Machine-learning estimates, not calculations

ML-r²SCAN+rVV10 predicts that a Zn(0001) coating on scheelite-structured CaWO4(112) (remark: this method failed a lab check: a work of adhesion's change between two substrates) has a work of separation W_sep of 0.41 J m⁻².